Machine-learning estimates, not calculations

We ran surrogate r²SCAN on N migration by the vacancy mechanism in SiC (P63mc) (4H, on C's site, paired with a vacancy of C, charge -2) and found that its migration barrier is 3.73 eV.
When Sc migration by the vacancy mechanism in ZrO2 (P42/nmc) (tetragonal, on Zr's site, paired with a vacancy of Zr, charge -5) is calculated with ML-r²SCAN, the migration barrier is 3.02 eV.